* RhAuSn4 (P4/mmm, tetragonal): ML-DFT (r2SCAN) lightness (L*) 83.0
* La5Rh2As (I4/mcm, tetragonal): ML-DFT (r2SCAN) lightness (L*) 76.3
* Ti4ZnSnC2 (P-6m2, hexagonal): ML-DFT (r2SCAN) lightness (L*) 74.0
* MgW3Mo4 (Immm, orthorhombic): ML-DFT (r2SCAN) lightness (L*) 80.7
* CeZn12 (I4/mmm, tetragonal): ML-DFT (r2SCAN) lightness (L*) 85.8
* LaAc2ScN4 (P2/m, monoclinic): ML-DFT (r2SCAN) lightness (L*) 57.7
* Sr3La3Co4Sn3Pt3 (Cmm2, orthorhombic): ML-DFT (r2SCAN) lightness (L*) 74.8
* Ti2IrSn (P4/mmm, tetragonal): ML-DFT (r2SCAN) lightness (L*) 77.1
* Sr2AuGa3 (Fmmm, orthorhombic): ML-DFT (r2SCAN) lightness (L*) 80.6
* SrZnPt2P2 (P-3m1, trigonal): ML-DFT (r2SCAN) lightness (L*) 75.8
* Mn6Au5In (Immm): ML-DFT (r2SCAN) lightness (L*) 75.7
* La2PtCu3Sn4 (P-4m2): ML-DFT (r2SCAN) lightness (L*) 78.3
* HfZr5N4 (C2/m): ML-DFT (r2SCAN) lightness (L*) 77.8
* SrScMgPt2 (I-4m2, tetragonal): ML-DFT (r2SCAN) lightness (L*) 73.0
* YLaB4 (Immm, orthorhombic): ML-DFT (r2SCAN) lightness (L*) 67.9
* Cu2Au8Al (C2/m, monoclinic): ML-DFT (r2SCAN) lightness (L*) 84.1
* La2RhAgGa (P4/mmm, tetragonal): ML-DFT (r2SCAN) lightness (L*) 76.3
* HfScCo (Ima2): ML-DFT (r2SCAN) lightness (L*) 78.7
* Mg4Ga5In (P4/mmm): ML-DFT (r2SCAN) lightness (L*) 93.2
* B2CoCr3Si4 (P-4m2, tetragonal): ML-DFT (r2SCAN) lightness (L*) 75.1
* NbNiRhGa (I-4m2, tetragonal): ML-DFT (r2SCAN) lightness (L*) 79.0
* Hf2ZrIrCu2Ti3 (Amm2, orthorhombic): ML-DFT (r2SCAN) lightness (L*) 78.3
* TaNiPt2 (Pmmn, orthorhombic): ML-DFT (r2SCAN) lightness (L*) 78.6
* Li2Ag12PdAu (Pmn21): ML-DFT (r2SCAN) lightness (L*) 93.1